SrMo₂O₆ (P4/mmm)
functional: ML-r2SCAN meta-GGA
estimated band gap Eg: 0.00 eV

CaNb₃In₂(112) slab (P4/mmm)
functional: ML-r2SCAN meta-GGA
γ_surf: 1.27 J m⁻²

Ca₃LaAs₃(112̄8) slab (P6₃/mmc)
functional: ML-r2SCAN meta-GGA
γ_surf: 0.80 J m⁻²

BiGaSnO₅ (C2/c)
functional: ML-r2SCAN meta-GGA
bulk elastic modulus: 134 GPa

BaCaIr₂In (I4̄m2)
functional: ML-r2SCAN meta-GGA
intraband plasma frequency: 3.17 eV

monolayer PtSe2 on Os(0001)
functional: ML-r²SCAN+rVV10
unrelaxed work of separation W_sep: 1.75 J m⁻²

largely disordered AgRe/amorphous ZrO₂ gate stack
functional: ML-r2SCAN meta-GGA
remark: a learned potential made the glass
unrelaxed work of separation: 0.96 J m⁻²

monolayer MoSe₂ in contact with RuO₂(110)
functional: ML-r²SCAN+rVV10
unrelaxed work of separation W_sep: 0.42 J m⁻²